Calculated results with some random noise added

At the approximate HSE06 level, O on As's site next to Se on As's site in zinc-blende GaAs (remark: the host may rearrange around O_As–Se_As(0)) shows a neutral complex dissociation energy of 1.54 eV.

At the approximate HSE06 level, the H interstitial in the first coordination shell of Na substituting for Zn in wurtzite ZnO (remark: a level of Na_Zn may be missing) shows a binding energy (positive if they attract) (between neutral defects) of 3.43 eV.

According to approximate HSE06, the P_Si-P_Si pair in diamond cubic Si (Fd-3m) has a fixed-charge binding energy (q = +1) of -0.25 eV.

According to approximate HSE06, C on Al's site next to Y on Al's site in corundum (Al2O3) (remark: the host may rearrange around C_Al–Y_Al(+3)) has a E_C − ε(+3/+2) of 7.96 eV.

According to approximate HSE06, a complex of substitutional As on the Si site and one Mg atom in place of a host Si atom at nearest-neighbour separation in 4H-SiC has a pair binding energy (As_Si(+1) + Mg_Si(-2) → As_Si–Mg_Si(-1)) of 0.92 eV.

At the approximate r2SCAN level, interstitial In with charge +3 in HfSiO4 (I41/amd) (zircon-type) shows an activation energy for migration (along [0 0 1]) of 1.1 eV.

According to approximate HSE06, the Nb_Hf-Si_Hf pair in baddeleyite-type HfO2 has a thermodynamic charge transition level (0/-1) from the valence band of 4.46 eV.

According to approximate HSE06, the S_N-Sn_Ga pair in wurtzite GaN (P63mc) (remark: at or just beyond a band edge in HSE06) has a ε(+1/0) above the valence band maximum of 3.21 eV.

At the approximate HSE06 level, substitutional sulfur on the carbon sublattice beside aluminum replacing a carbon atom in C (Fd-3m) shows a ε(0/-1) referenced to the valence band edge of 4.9 eV.

According to approximate HSE06, one Si atom in place of a host Ga atom and a single Mg atom replacing Ga side by side in beta-Ga2O3 (C2/m) has a binding energy, neutral complex from neutral partners of 3.69 eV.

According to approximate HSE06, N at an O site paired with a missing O atom in MgO (Fm-3m) has a +1/0 charge-state transition energy above the VBM of 2.82 eV.

According to approximate HSE06, a Ga atom occupying an Al site paired with Ti in place of one Al atom in wurtzite AlN (P63mc) has a binding energy of the complex formed via Ga_Al(0) + Ti_Al(0) → Ga_Al–Ti_Al(0) of -0.37 eV.

According to approximate HSE06, one P atom in place of a host Si atom as a nearest neighbour of Zr on the Si sublattice in α-quartz SiO2 (remark: the host may rearrange around P_Si–Zr_Si(-1)) has a pair binding energy for a Fermi level at the conduction band's bottom of 0.98 eV.

At the approximate HSE06 level, the nearest-neighbour configuration of the W-on-Hf substitution and substitutional La on the Zr site in HfZrO4 (Pc) (an ordered alloy) shows a fixed-charge binding energy for La_Zr(-1) + W_Hf(-1) → La_Zr–W_Hf(-2) of 0.17 eV.

According to approximate HSE06, the Cl_Te-V_Te complex in zinc-blende CdTe (remark: the host may rearrange around Cl_Te–v_Te(+1)) has a Fermi-level-dependent binding energy at mid-gap of -0.08 eV.

At the approximate HSE06 level, a B vacancy in cubic BN shows a 0/-1 ionization level above the VBM of 1.98 eV.

According to approximate HSE06, Mg occupying one Cu site immediately neighbouring Cl on the O sublattice in cuprite Cu2O (remark: Cl_O–Mg_Cu(0) can rearrange into a lower defect; Cl_O–Mg_Cu can rearrange into a lower defect) has a transition level above valence band (0/-1) of 2.01 eV.

At the approximate HSE06 level, Si on Zr's site next to Ti on Zr's site in monoclinic ZrO2 shows a +1/0 level relative to the VBM of 0.86 eV.

At the approximate r2SCAN level, Pt(i) with charge 0 in CaF2 (fluorite-type) shows an activation energy for migration (in all three dimensions) of 1.27 eV.